| crystal | space group | system | theory | remark | result |
|---|---|---|---|---|---|
| SeI | No. 160 | (11$\bar{2}$0) surface | ML-r2SCAN+D4 | - | ionization energy 5.81 eV |
| Cs$_2$AgGaAs$_2$ | No. 64 | - | ML-r2SCAN+rVV10 | - | bulk modulus 25.1 GPa |
| Ba$_2$Mg$_4$Ti$_6$Zn$_3$Pd$_2$ | No. 123 | (110) surface | ML-r2SCAN+rVV10 | - | surface energy 1.18 J/m² |
| amorphous SiO$_2$/HfO$_2$ interface modified by an oxide layer of 75 at.% Ca and 25 at.% Ta on a cation basis | - | - | ML-r2SCAN meta-GGA | a learned potential made the glass; this method failed a lab check; the HfO2 is largely crystalline | threshold shift -0.703 V |
| BaHgCr$_2$O$_8$ | No. 148 | - | ML-HSE06 hybrid DFT | - | formation energy -1.74 eV per atom |
| Rb3ReO5 | P21 | Rb and Re on each other's sites, charge: 0 | ML-r2SCAN meta-GGA | - | energy to exchange two nearby atoms 5.45 eV |
| Mg$_2$ZrSnO$_6$ | No. 146 | - | ML-r2SCAN meta-GGA | - | electron effective mass 0.54 electron masses |
| TiMn$_6$Al$_6$ | No. 71 | - | ML-r2SCAN meta-GGA | - | shear modulus 81 GPa |
| a-Si–B–N–H (16 at.% Si, 48 at.% B, 11 at.% N and 25 at.% H, 2.339 g/cm3) | - | - | ML-r2SCAN+rVV10 | a learned potential made the glass | formation energy -0.04 eV/atom |
| monolayer WSi2N4 on Rh(111) | - | - | ML-r2SCAN+rVV10 with HSE06 band edges | this method failed a lab check | electron barrier 1.37 eV |
| Ag$_2$InGaTe$_2$Se$_2$ | No. 5 | neutral silver vacancy defect, Ag-rich | ML-r2SCAN meta-GGA | - | formation energy 0.41 eV |
| Sr$_2$Ca$_7$MgO$_{10}$ | No. 166 | - | ML-HSE06 hybrid DFT | - | estimated band gap 5.27 eV |